All values below are estimates from a machine-learned model of what the named method would give, not calculations or measurements. Some random noise has been added.

Note on Ni (001) on baddeleyite-type ZrO2 (-111) with a sheet density of 9.0e14 Cr atoms per cm² between them (remark: not checked against measurements): film-substrate work of separation (including relaxation, with the impurity remaining on the surface where it is more stable) with ML-estimated r2SCAN is about 2.0 J/m^2.
We report the ML-estimated r2SCAN interfacial work of separation for Cu (111) on Ti-terminated TiB2 (0001) with 2.8 atoms of B per square nanometre trapped beneath the film (remark: not checked against measurements) as 3.9 J/m^2.
If you need the relaxed interfacial work of separation for the Cd (0001)/B-terminated Ta2B (001) stack with N at 3/4 monolayer coverage between the layers (remark: not checked against measurements), ML-estimated r2SCAN gives 0.56 J/m^2.
In the case of Hf (0001) in contact with LiCl (001) across an interface containing an amount of B equivalent to 0.80 ML (remark: not checked against measurements), the relaxed adhesion energy (work per area to split the interface, minimized over which surface keeps the impurity) from ML-estimated r2SCAN is 0.7 J/m^2.
Our ML-estimated r2SCAN+rVV10 estimate of the interfacial work of separation (both surfaces relaxed, impurity retained by the one that binds it more strongly) for the Al (001)-on-C54-type TiSi2 (111) interface carrying Si at an areal density of 6.7 nm^-2 (remark: this method has passed no lab check, and failed one on pairs that react) is about 1.8 J/m^2.
The ML-estimated r2SCAN+rVV10 data give the relaxed film-substrate work of separation for Os (0001) on Pt-terminated PtCoO2 (0001) with 3/4 ML of H where the two meet (remark: this method has passed no lab check, and failed one on pairs that react) as 3.1 J/m^2.
Density functional theory with ML-estimated r2SCAN puts the work of adhesion (energy per area to part the interface into relaxed surfaces, leaving the impurity where the energy is lower) for Pd (111) on polar orthorhombic hafnia-type HfO2 (110) with an amount of Cl equivalent to 0.55 ML trapped beneath the film (remark: not checked against measurements) at 0.5 J/m^2.
Q: What is the ML-estimated r2SCAN separation energy per unit area (after relaxation, impurity kept on the side that minimizes the energy) for Ag (111) on HfSi (111) with 1/2 ML of C where the two meet (remark: not checked against measurements)? A: 1.2 J/m^2.
The short answer is that the ML-estimated r2SCAN work of adhesion (energy per area to part the interface into relaxed surfaces, leaving the impurity where the energy is lower) for Ag (111) on baddeleyite-type HfO2 (111) with 8.2e14 atoms/cm² of F between them (remark: not checked against measurements) is 1.3 J/m^2.
Note on the Nb (110)/Zr-terminated CaZrO3 (010) junction incorporating 7.8e14 P atoms per square centimetre (remark: this method failed a lab check: a work of adhesion's change between two substrates): relaxed separation energy per unit area with ML-estimated r2SCAN+rVV10 is 0.9 J/m^2.
What does ML-estimated r2SCAN give for the impurity-modified work of separation of the Cr (110)-on-ZrN (110) interface carrying Cl at 13.5 atoms per nm² (remark: not checked against measurements)? 2.09 J/m^2.
Result for the Al (111)/TaSi2 (11-21) boundary decorated with S at 8.7 atoms per nm² (remark: this method has passed no lab check, and failed one on pairs that react), ML-estimated r2SCAN+rVV10 level, relaxed work of adhesion: about 1.3 J/m^2.
